NbPd3 on AlGaAs2(001); ML-r2SCAN meta-GGA; interfacial energy γ 0.56 J/m^2
a-Sc₀.₄Ga₀.₃₆Ti₀.₂₄O₁.₆₂; ML-r2SCAN meta-GGA (remark: a learned potential made the glass); energy of formation per atom -2.94 eV per atom